A fitted model's guesses for real and hypothetical materials (not calculations):

ZnTcBr6 (space group R3), T/K = 300
functional: ML-r2SCAN+rVV10
phonon thermal conductivity of the isotopically pure crystal: 0.98 W m⁻¹ K⁻¹

Rb3Li3La2V6C2O24 (space group C2/c), temperature: 300
functional: ML-r²SCAN
isotope-pure κph at room temperature, averaged over directions (BTE, r2SCAN): 0.86 W m⁻¹ K⁻¹

BaSi6Ge8 (space group Imm2)
functional: ML-r²SCAN
isotope-pure κph at room temperature, averaged over directions (BTE, r2SCAN): 7.7 W m⁻¹ K⁻¹

MgAl2SiAs3P (space group I-4), temperature: 300
functional: ML-r²SCAN
isotope-pure κph at room temperature, averaged over directions (BTE, r2SCAN): 31.4 W m⁻¹ K⁻¹

Sr3Y2Ge3O12 (space group Ia-3d)
functional: ML-r²SCAN
isotope-pure κph at room temperature, averaged over directions (BTE, r2SCAN): 4.7 W m⁻¹ K⁻¹

MoAs2WAu2O14 (space group P1), T/K = 300
functional: ML-r2SCAN+U
phonon thermal conductivity of the isotopically pure crystal: 3.4 W m⁻¹ K⁻¹

CaBi2TiO6 (space group R3), T/K = 300
functional: ML-r²SCAN
phonon thermal conductivity of the isotopically pure crystal: 1.75 W m⁻¹ K⁻¹

MgP2 (space group I4122), temperature: 300
functional: ML-r²SCAN
isotope-pure κph at room temperature, averaged over directions (BTE, r2SCAN): 11.3 W m⁻¹ K⁻¹

AgZn2SbSe4 (space group Cm)
functional: ML-r2SCAN+rVV10
isotope-pure κph at room temperature, averaged over directions (BTE, r2SCAN): 0.94 W m⁻¹ K⁻¹

KPaTiO5 (space group C2/c), temperature: 300
functional: ML-r²SCAN
isotope-pure κph at room temperature, averaged over directions (BTE, r2SCAN): 2.19 W m⁻¹ K⁻¹

Er3InS6 (space group Cmc21), T/K = 300
functional: ML-r²SCAN
phonon thermal conductivity of the isotopically pure crystal: 2.63 W m⁻¹ K⁻¹

BaRa3Si4Sn4Se20 (space group Pmmm), at 300 K
functional: ML-r²SCAN
phonon thermal conductivity of the isotopically pure crystal: 0.42 W m⁻¹ K⁻¹

K3LaTe2O9 (space group P1)
functional: ML-r²SCAN
isotope-pure κph at room temperature, averaged over directions (BTE, r2SCAN): 1.18 W m⁻¹ K⁻¹

CaSi(BO3)2 (space group R-3), T/K = 300
functional: ML-r²SCAN
phonon thermal conductivity of the isotopically pure crystal: 16.8 W m⁻¹ K⁻¹

Bi12I9Cl2O12F (space group P-1), T/K = 300
functional: ML-r²SCAN
phonon thermal conductivity of the isotopically pure crystal: 0.83 W m⁻¹ K⁻¹

ZnSeS2 (space group Ama2), T/K = 300
functional: ML-r2SCAN+rVV10
phonon thermal conductivity of the isotopically pure crystal: 3.6 W m⁻¹ K⁻¹

Ca7Zr(BO3)6 (space group P-1), T/K = 300
functional: ML-r2SCAN+U
phonon thermal conductivity of the isotopically pure crystal: 1.66 W m⁻¹ K⁻¹

TbCu3S3 (space group R-3), at 300 K
functional: ML-r²SCAN
phonon thermal conductivity of the isotopically pure crystal: 1.33 W m⁻¹ K⁻¹

Ge3SiTe4 (space group R3m)
functional: ML-r2SCAN+rVV10
isotope-pure κph at room temperature, averaged over directions (BTE, r2SCAN): 3.6 W m⁻¹ K⁻¹

K3CeU2O9 (space group P3m1), T/K = 300
functional: ML-r2SCAN+U
phonon thermal conductivity of the isotopically pure crystal: 2.71 W m⁻¹ K⁻¹

Ac5V9As6O45 (space group I41/a), at 300 K
functional: ML-r²SCAN
phonon thermal conductivity of the isotopically pure crystal: 1.95 W m⁻¹ K⁻¹

Li2LaNdTe2S2 (space group R-3), T/K = 300
functional: ML-r²SCAN
phonon thermal conductivity of the isotopically pure crystal: 2.43 W m⁻¹ K⁻¹

BaBeH4 (space group P42/nmc), temperature: 300
functional: ML-r²SCAN
isotope-pure κph at room temperature, averaged over directions (BTE, r2SCAN): 5.2 W m⁻¹ K⁻¹

Mg6ReO8 (space group Fm-3m), temperature: 300
functional: ML-r²SCAN
isotope-pure κph at room temperature, averaged over directions (BTE, r2SCAN): 10.4 W m⁻¹ K⁻¹